Surrogate-model predictions

Calculations on AgLaOS(001) grown on BiCuS2(001) with ML-estimated r2SCAN+rVV10 yield an ideal work of separation (W_sep) of 0.85 J m-2.
With ML-estimated r2SCAN+rVV10, we obtain for Fm-3m Co2FeAl(110) on P-6m2 NbN(10-10) an ideal work of separation (W_sep) of 2.78 J m-2.